{"compound": "glassy B0.5Al0.26C0.13Si0.11 (mass density 2.212 g cm⁻³)", "method": "ML-r2SCAN+rVV10", "remark": "a learned potential made the glass", "elastic modulus [GPa]": 176}
{"compound": "rock-salt LiF(100)/cubic Lu2O3(100) junction", "method": "ML-r2SCAN+rVV10 with HSE06 band edges", "valence band lineup (LiF measured from Lu2O3) [eV]": -3.56}
{"compound": "glassy Se0.68S0.16Ge0.09P0.07", "method": "ML-r2SCAN+rVV10", "remark": "a learned potential made the glass", "mass density ρm [g/cm3]": 3.74}
{"compound": "In0.5625Ga0.4375P0.9375Sb0.0625/Si0.25Ge0.65625Sn0.09375 interface on Si0.53125Ge0.46875(001)", "method": "ML-HSE06 with spin–orbit coupling", "remark": "this method failed a lab check", "valence band lineup (In0.5625Ga0.4375P0.9375Sb0.0625 measured from Si0.25Ge0.65625Sn0.09375) [eV]": -0.70}
{"compound": "CdZnS2", "space_group": "P6mm, #183", "method": "ML-r2SCAN and r2SCAN+rVV10", "static dielectric constant": 8.7}
{"compound": "LaSc0.75Y0.25O3/Ca0.5Pb0.5SnO3 interface on NdGaO3(001)", "method": "an ML model of a dielectric-dependent hybrid with spin–orbit coupling", "remark": "this method failed a lab check", "conduction band lineup (Ca0.5Pb0.5SnO3 measured from LaSc0.75Y0.25O3) [eV]": -2.18}
{"compound": "(110) TiBi surface", "space_group": "P4/nmm, #129", "method": "ML-r2SCAN+rVV10", "workfunction [eV]": 4.15}
{"compound": "cubic Li3Sb(110) contacted by orthorhombic Pd3Te2(010), coincidence cell 4", "method": "ML-r2SCAN+rVV10 with HSE06 band edges", "remark": "this method failed a lab check", "Schottky barrier to the conduction band [eV]": 0.81}
{"compound": "Ga7ScN8", "space_group": "Cm, #8", "system": "Sc antisite on the N site (ScN), growth conditions most conducive to defect formation", "method": "ML-r2SCAN with HSE06 band edges", "remark": "further charges may be stable", "defect formation enthalpy with the Fermi energy at midgap [eV]": 5.13}
{"compound": "LiTlP2O7", "space_group": "P21", "system": "neutral Tl vacancy, Tl-rich", "method": "ML-DFT (r2SCAN)", "E_form [eV]": 7.48}
{"compound": "glassy Se0.36Ge0.34Sb0.17Si0.13", "method": "ML-hybrid DFT (HSE06)", "remark": "a learned potential made the glass", "estimated E_gap (excl. tail states) [eV]": 1.58}
{"compound": "Li3CuOsO5", "space_group": "Imm2, #44", "method": "ML-DFT (r2SCAN)", "heat of formation [eV atom⁻¹]": -1.59}
{"compound": "V2N", "space_group": "I41/amd, #141", "system": "N vacancy hopping, path: the easiest", "method": "ML-r2SCAN on a learned potential's paths", "activation energy for migration [eV]": 2.88}
{"compound": "Zn6Cu4Si5", "space_group": "R32, #155", "method": "ML-DFT (r2SCAN)", "remark": "without LO-TO splitting", "top zone-centre optical mode [cm⁻¹]": 345}
{"compound": "Y2Pt4Al3", "space_group": "Cmce, #64", "method": "ML-DFT (r2SCAN)", "plasma energy ħω_p [eV]": 3.18}
{"compound": "(10-17) Na6PdSn2 surface", "space_group": "R-3m, #166", "method": "an ML model of the study of adsorption in HSE06 (starting from r2SCAN's structures)", "ΔE_ads(HCOO) at the HSE06 level [eV]": -2.50}
{"compound": "RbLaIn4I4O4", "space_group": "P-4, #81", "system": "temperature: 300", "method": "ML-r2SCAN+rVV10", "isotopically pure average lattice thermal conductivity at 300 K (r2SCAN, BTE) [W m⁻¹ K⁻¹]": 0.77}
{"compound": "In0.5625Al0.1875Ga0.25As/InAs0.1875P0.8125 interface on ZnS0.4375Te0.5625(001)", "method": "ML-HSE06 with spin–orbit coupling", "remark": "this method failed a lab check", "conduction band lineup (InAs0.1875P0.8125 measured from In0.5625Al0.1875Ga0.25As) [eV]": 0.03}
{"compound": "Na4Mn3FeO8", "space_group": "R-3m, #166", "method": "ML-r2SCAN+U", "effective hole mass [m0]": 2.66}
{"compound": "glassy Hf0.81Si0.1Y0.09Ox", "method": "ML-r2SCAN+rVV10", "remark": "a learned potential made the glass", "formation energy relative to the pure elements [eV atom⁻¹]": -3.67}
{"compound": "orthorhombic PbZrO3(001)/anti-Ruddlesden-Popper Ca4P2O(001) junction", "method": "ML-r2SCAN+rVV10 with HSE06 band edges", "valence band lineup (PbZrO3 measured from Ca4P2O) [eV]": -2.46}
{"compound": "(010) W4FeCo6Si surface", "space_group": "Pmn21, #31", "method": "ML-DFT (r2SCAN)", "workfunction [eV]": 4.72}
{"compound": "AgAl2O2(PO4)", "space_group": "Pbca, #61", "system": "T = 300 K", "method": "ML-DFT (r2SCAN)", "lattice thermal conductivity without isotope scattering [W m⁻¹ K⁻¹]": 2.06}
{"compound": "cubic PbS(100) with a hexagonal LaGa2(10-11) overlayer", "method": "ML-r2SCAN+rVV10", "remark": "this method failed a lab check", "work of separation [J m⁻²]": 1.06}